Estimates, from a fitted model

Columns: ML-estimated ionization energy [electron volts]; ML-estimated ΔH_f [eV per atom]; ML-estimated bandgap [electronvolts]; ML-estimated bulk modulus [GPa]
Cd$_2$O 5.3 -0.73 0.8 71
TiZnSe$_3$ 5.9 -1.05 0.64 43
CdSb$_2$Sn 4.9 -0.05 0.09 48
CsNa$_2$P 2.0 -0.43 1.0 21
Zn$_{1.48}$Sn$_{0.52}$N$_2$ 5.7 -0.12 1.4 150
Te$_{0.52}$S$_{0.48}$ (P3$_1$21, no. 152) 5.7 0.00 1.3 17
Lu$_2$Se$_3$ 5.8 -2.02 2.4 55
AgC$_{0.9}$Si$_{0.1}$ONBr$_{0.01}$ 6.9 -0.33 3.9 19
Sr$_2$Ta$_2$O$_6$F 6.4 -3.33 3.5 140
BaCeZn2SbP2 4.2 -0.97 0.32 54
NiAsS$_3$ 6.2 -0.33 1.3 34
CH$_6$NPtBr$_3$ 6.2 -0.39 2.1 13
CrPd$_2$S$_4$ 5.9 -0.55 0.61 54
TiAsCl (Pmmn, no. 59) 5.8 -1.23 0.54 34